Learned estimates of DFT results (not calculations).

## TaMoN/6H-SiC(000-1) metal-semiconductor junction
ML-r2SCAN with HSE06 band edges results
remark: this method failed a lab check
n-type barrier height: 1.07 eV

## YGa6/Si(001) metal-semiconductor junction, with interfacial P
ML-r2SCAN with HSE06 band edges results
remark: this method failed a lab check
n-type barrier height: 0.18 eV

## LaS/diamond(110) metal-semiconductor junction
ML-r2SCAN with HSE06 band edges results
remark: this method failed a lab check
n-type barrier height: 3.93 eV

## Rh2Si on ZnO(0001)
ML-r2SCAN with HSE06 band edges results
remark: this method failed a lab check
n-type barrier height: -0.45 eV